Machine-learning estimates, not calculations

Within ML-estimated r2SCAN+rVV10, TiAl₃(112) (I4/mmm)/La(0001) (P6₃/mmc) is found to have a work of separation of 2.2 J/m².

Within ML-estimated r2SCAN+rVV10, ZrW₂(111) (Fd3̄m)/Er(0001) (P6₃/mmc) is found to have a work of separation of 4 J/m².

Na₃Sb(0001) (P6₃/mmc)/Mg₃Sb₂(0001) (P3̄m1) was studied in ML-estimated r2SCAN+rVV10, where its work of separation equals 0.8 J/m².

Within ML-estimated r2SCAN+rVV10, I41md TaAs(001) on Fm-3m Pb(100) is found to have a work of separation of 0.9 J/m².

Within ML-estimated r2SCAN+rVV10, MnAl(001) (P4/mmm)/SrNbO₃(101) (Pnma) is found to have a work of separation of 3.1 J/m².

SnWO₄(010) (Pnna)/ZnSnF₆(011̄2) (R3̄) was studied in ML-estimated r2SCAN+rVV10, where its work of separation equals 0.4 J/m².

Within ML-estimated r2SCAN+rVV10, Ag₃Sn(100) (Pmmn)/NiB(111) (Cmcm) is found to have a work of separation of 1.9 J/m².

Zr₃Ge(100) (P4₂/n)/YSi₂(001) (I4₁/amd) was studied in ML-estimated r2SCAN+rVV10, where its work of separation equals 3.3 J/m².

Co₂MnGa(110) (Fm3̄m)/NaBr(110) (Fm3̄m) was studied in ML-estimated r2SCAN+rVV10 (remark: this method failed a lab check: work of separation), where its work of separation equals 0.7 J/m².

Within ML-estimated r2SCAN+rVV10, F-43m GaAs(110) on P-3m1 SrMg2Sb2(0001) is found to have a work of separation of 0.7 J/m².

YPd₃(111) (Pm3̄m)/Ni₂In₃(0001) (P3̄m1) was studied in ML-estimated r2SCAN+rVV10, where its work of separation equals 2.4 J/m².

Fm-3m Xe(110) on P21/c HfO2(11-1) was studied in ML-estimated r2SCAN+rVV10, where its work of separation equals 0.2 J/m².

Within ML-estimated r2SCAN+rVV10, LaTe(100) (Fm3̄m)/IrO₂(100) (P4₂/mnm) is found to have a work of separation of 3.1 J/m².

Within ML-estimated r2SCAN+rVV10, ScB₂(101̄1) (P6/mmm)/SnF₄(001) (I4/mmm) (remark: this method failed a lab check: work of separation) is found to have a work of separation of 2 J/m².

Within ML-estimated r2SCAN+rVV10, Ac(111) (Fm3̄m)/LaSF(001) (P4/nmm) (remark: this method failed a lab check: work of separation) is found to have a work of separation of 1.2 J/m².

TaIr₃(100) (Pm3̄m)/Ge(110) (Fd3̄m) was studied in ML-estimated r2SCAN+rVV10 (remark: this method failed a lab check: work of separation), where its work of separation equals 4.2 J/m².